ML-r2SCAN gives LiHf2Zr3Si4N (Pm-3m, #221) a modulus of rigidity of 85 GPa.